Na2BaW2Ta2O12 (P-3m1, #164) by ML-r2SCAN meta-GGA => E_f -2.7 eV/atom